Estimates, from a fitted model

# ML-estimated melting point [K]; ML-estimated Debye temperature [K]; ML-estimated coefficient of thermal conductivity [W/(m K)]
Hf3N2: 3000, 390, 21
BiH₃: 320, 150, 4.1
La4Dy2Mn4Zn2O19: 1900, 440, 1.8
Sc26Pt8In9: 1600, 260, 5.6
LiNO₂: 520, 360, 2.5
La2Sb17: 920, 190, 6.6
Nd₂Hg₉ (P2₁/m): 900, 130, 15
Cr3.79Pd0.21: 1900, 550, 11